compound; space group; theory; modulus of rigidity (G) [GPa]
InYO3; P4mm, No. 99; ML-DFT (r2SCAN); 37.9
Zr3InAu3; Cmcm; ML-DFT (r2SCAN); 41.9
Ru2NiCu; P4/mmm; ML-DFT (r2SCAN); 111
Na2AgTbBr6; R-3; ML-r²SCAN+rVV10; 8.5
Sc2Zr2N3; Immm, No. 71; ML-DFT (r2SCAN); 122
Ag2SnSe2S; Cmc21, No. 36; ML-DFT (r2SCAN); 11.7
In8CuPd3Pt4; P4, No. 75; ML-r²SCAN+rVV10; 36.1
Ga2NiRu3; I4/mmm, No. 139; ML-DFT (r2SCAN); 102
Ti2VGe6; C222, No. 21; ML-DFT (r2SCAN); 108
RbK2GdCr2O8; C2; ML-r²SCAN+U; 28.1
NaHoTe2; R-3m, No. 166; ML-r²SCAN+rVV10; 22.8
V2Sn; P-3m1, No. 164; ML-DFT (r2SCAN); 69